Q: What does ML-r²SCAN+rVV10 give for the (0001) surface of Bi2Mg4O9 (P-3c1)?
A: The ionization potential (IP) is 6.0 eV.

Task: estimate the ML-DFT (r2SCAN) result for HfGe on BeTe(001).
Answer: interfacial energy γ 0.9 J m⁻²

Q: What does ML-r²SCAN+rVV10 give for triclinic BSF (P-1, triclinic)?
A: The electron effective mass m* is 0.7 m_e.

Q: What does an ML model of a dielectric-dependent hybrid + spin-orbit coupling give for β-AlGaO3/β-Al1.5In0.25Ga0.25O3 on a (010) β-AlIn0.5Ga0.5O3 substrate (remark: this method failed a lab check)?
A: The Ev(first layer) - Ev(second layer) is 0.2 eV.

Q: What does ML-DFT (r2SCAN) give for the (11-24) face of hexagonal lanthanum palladium sulfide LaPd3S2 (P6/mmm, hexagonal)?
A: The E_vac − EF is 4.2 eV.

Q: What does ML-HSE06 + spin-orbit coupling give for InGaAs (In fraction 0.125)/InGaP (In fraction 0.6875) on a (001) InP substrate (remark: this method failed a lab check)?
A: The Ev(first layer) - Ev(second layer) is 0.4 eV.

Q: What does ML-DFT (r2SCAN) give for a-HfO2 with a Hf3Lu metal gate, interfacial oxygen 4.5 nm⁻² (remark: a learned potential made the glass)?
A: The rigid work of separation is 3.8 J m⁻².

Q: What does ML-DFT (r2SCAN) give for cubic barium fluoride BaF2 (Fm-3m, cubic) (T/K = 300)?
A: The lattice thermal conductivity without isotope scattering is 8 W/(m·K).

Q: What does ML-r²SCAN+D3 give for a-Ge0.22As0.19Te0.54Se0.05 (remark: a learned potential made the glass)?
A: The estimated bandgap without tail states is 1.0 eV.

Task: estimate the ML-r²SCAN+rVV10 result for triclinic Fr4Cs4In2I5Cl5 (P-1, triclinic).
Answer: effective mass (holes) 6 m_e

Task: estimate the ML-DFT (r2SCAN) result for monoclinic intermetallic Au2Zn3Ga2 (C2/m, monoclinic).
Answer: ωp 6.9 eV

Task: estimate the ML-r²SCAN+rVV10 result for TlU2Pb6 (Immm).
Answer: enthalpy of formation -0.1 eV atom⁻¹